Estimates, from a fitted model

# ML-estimated Debye θ [K]; ML-estimated total thermal conductivity [W/(m K)]; ML-estimated formation enthalpy [eV/at.]; ML-estimated coefficient of linear thermal expansion [10⁻⁶/K]; ML-estimated elastic modulus [GPa]
Cr6Ni6C is 481 3.9 -0.08 11.9 247
BeMn2P2 is 459 6.7 -0.54 13.4 147
K2Au3P3 is 175 1.6 -0.36 28.7 38.5
Dy3InC is 314 2.6 -0.65 8.2 155
CeAs2Cu2 is 261 3.7 -0.74 15.1 101
Mg8Mn4C is 417 5.5 -0.01 17.6 91
Al1.22V0.78Fe2 is 597 21 -0.29 10.3 290
HoFe2Si2 (I4/mmm) is 417 13 -0.61 10.8 189
LaNi2P1.14Ge0.86 is 379 16 -0.91 14.2 162
Ru0.75Fe0.25 is 494 48 0.04 8.6 400
SrCu2P2 is 337 17 -0.66 16.7 117
ZrCoP is 529 10 -1.19 9.0 291
LaC2Ru2 (I4/mmm) is 364 18 -0.32 8.2 196
Cr0.54Ru0.46 (Pm-3n) is 465 17 0.02 9.2 282
Zr2W (Pmn21) is 237 17 -0.06 6.8 113
TiC5.4B0.6 is 799 33 0.11 6.9 255